Machine-learning estimates, not calculations

Q: What does ML-predicted r2SCAN+rVV10 give for the TaB(111) (Cmcm)/AlB<sub>2</sub>(10-11) (P6/mmm) interface?
A: The work of separation is 3.97 J/m².

Q: What does ML-predicted r2SCAN+rVV10 give for the NaN<sub>3</sub>(01-12) (R-3m)/HfO<sub>2</sub>(001) (P4<sub>2</sub>/nmc) interface?
A: The work of separation is 0.74 J/m².

Task: estimate the ML-predicted r2SCAN+rVV10 result for the TiRu(100) (Pm-3m)/Ag<sub>2</sub>SeO<sub>4</sub>(001) (Fddd) interface (remark: this method failed a lab check: work of separation).
Answer: work of separation 5.17 J/m²

Task: estimate the ML-predicted r2SCAN+rVV10 result for the Cu<sub>2</sub>SnTe<sub>3</sub>(101) (Imm2)/Bi<sub>2</sub>Se<sub>3</sub>(0001) (R-3m) interface (remark: this method failed a lab check: work of separation).
Answer: work of separation 0.36 J/m²

Task: estimate the ML-predicted r2SCAN+rVV10 result for the KI(100) (Fm-3m)/PbSe(100) (Fm-3m) interface.
Answer: work of separation 0.24 J/m²

Task: estimate the ML-predicted r2SCAN+rVV10 result for the In<sub>4</sub>Te<sub>3</sub>(010) (Pnnm)/KCl(100) (Fm-3m) interface.
Answer: work of separation 0.16 J/m²

Task: estimate the ML-predicted r2SCAN+rVV10 result for the Co<sub>2</sub>Si(101) (Pnma)/LiGa(111) (Fd-3m) interface.
Answer: work of separation 2.43 J/m²

Q: What does ML-predicted r2SCAN+rVV10 give for the YH<sub>2</sub>(110) (Fm-3m)/MoC(11-20) (P-6m2) interface?
A: The work of separation is 3.4 J/m².

Q: What does ML-predicted r2SCAN+rVV10 give for the Zr<sub>2</sub>Ni(110) (I4/mcm)/ZrB<sub>2</sub>(10-11) (P6/mmm) interface?
A: The work of separation is 4.02 J/m².

Task: estimate the ML-predicted r2SCAN+rVV10 result for the interface between Ga(010) and Na<sub>2</sub>O(111) (remark: this method failed a lab check: a work of adhesion's change between two substrates).
Answer: work of separation 0.75 J/m²

Task: estimate the ML-predicted r2SCAN+rVV10 result for the VNi<sub>3</sub>(112) (I4/mmm)/TiAl<sub>3</sub>(101) (I4/mmm) interface.
Answer: work of separation 4.13 J/m²

Task: estimate the ML-predicted r2SCAN+rVV10 result for the LaS(100) (Fm-3m)/GeTe(100) (Fm-3m) interface (remark: this method failed a lab check: work of separation).
Answer: work of separation 1.39 J/m²

Q: What does ML-predicted r2SCAN+rVV10 give for the CoPt(101) (P4/mmm)/Te(10-10) (P3<sub>1</sub>21) interface (remark: this method failed a lab check: work of separation)?
A: The work of separation is 1.66 J/m².

Q: What does ML-predicted r2SCAN+rVV10 give for P63/mmc InSe(0001) on Fm-3m NiO(100)?
A: The work of separation is 0.56 J/m².

Q: What does ML-predicted r2SCAN+rVV10 give for the Tc(10-11) (P6<sub>3</sub>/mmc)/YH<sub>2</sub>(110) (Fm-3m) interface?
A: The work of separation is 2.6 J/m².

Task: estimate the ML-predicted r2SCAN+rVV10 result for the ScTe(10-10) (P6<sub>3</sub>/mmc)/BPO<sub>4</sub>(100) (I-4) interface (remark: this method failed a lab check: work of separation).
Answer: work of separation 0.76 J/m²

Q: What does ML-predicted r2SCAN+rVV10 give for the BaNb<sub>4</sub>O<sub>6</sub>(001) (P4/mmm)/ZnTe(110) (F-43m) interface (remark: this method failed a lab check: work of separation)?
A: The work of separation is 0.55 J/m².

Task: estimate the ML-predicted r2SCAN+rVV10 result for the Ga(111) (Cmce)/NiO(100) (Fm-3m) interface (remark: this method failed a lab check: work of separation).
Answer: work of separation 0.94 J/m²

Q: What does ML-predicted r2SCAN+rVV10 give for the YTaO<sub>4</sub>(010) (P2/c)/HfSiO<sub>4</sub>(110) (I4<sub>1</sub>/amd) interface?
A: The work of separation is 1.41 J/m².

Q: What does ML-predicted r2SCAN+rVV10 give for the SrZrO<sub>3</sub>(001) (Pnma)/Cu<sub>3</sub>NbSe<sub>4</sub>(110) (P-43m) interface?
A: The work of separation is 0.93 J/m².

Task: estimate the ML-predicted r2SCAN+rVV10 result for the interface between Be(0001) and Y<sub>2</sub>SiO<sub>5</sub>(−111) (remark: this method failed a lab check: a work of adhesion's change between two substrates).
Answer: work of separation 1.27 J/m²

Q: What does ML-predicted r2SCAN+rVV10 give for the Hf(10-11) (P6<sub>3</sub>/mmc)/AcOBr(001) (P4/nmm) interface (remark: this method failed a lab check: work of separation)?
A: The work of separation is 0.57 J/m².

Task: estimate the ML-predicted r2SCAN+rVV10 result for the TbTe(100) (Fm-3m)/XeF<sub>3</sub>(11-1) (P2<sub>1</sub>/c) interface (remark: this method failed a lab check: work of separation).
Answer: work of separation 4.99 J/m²

Q: What does ML-predicted r2SCAN+rVV10 give for P4/mbm RbAlF4(100) on R-3m LiRhO2(0001)?
A: The work of separation is 0.79 J/m².